amorphous As0.37S0.25Sb0.2Te0.18; an ML model of a learned potential; density: 4.7 g/cm³
amorphous S0.5Te0.2Ge0.19Sb0.11; an ML model of a learned potential; density: 3.7 g/cm³
amorphous Se0.6Ge0.24Te0.16; an ML model of a learned potential; density: 4.2 g/cm³
amorphous Sb97Sc3 oxynitride with 23% N; an ML model of a learned potential; density: 5.1 g/cm³
amorphous aluminum silicon yttrium oxynitride (Si/(Al+Si+Y) = 0.34, Y/(Al+Si+Y) = 0.16, N/(N+O) = 0.2); an ML model of a learned potential; density: 3.2 g/cm³
amorphous Se0.6Sb0.27As0.13; an ML model of a learned potential; density: 4.9 g/cm³
amorphous Ta0.32Ba0.29Ti0.24Si0.15O1.87; an ML model of a learned potential; density: 5.3 g/cm³
amorphous Te0.66As0.34; an ML model of a learned potential; density: 5.5 g/cm³
amorphous silicon aluminum oxynitride (Al/(Si+Al) = 0.05, N/(N+O) = 0.12); an ML model of a learned potential; density: 2.3 g/cm³
amorphous Ta51Si41Al8 oxynitride with 35% N; an ML model of a learned potential; density: 5.5 g/cm³
amorphous As0.38Se0.3S0.24Ti0.08; an ML model of a learned potential; density: 3.8 g/cm³
amorphous Ge0.62S0.38; an ML model of a learned potential; density: 3.9 g/cm³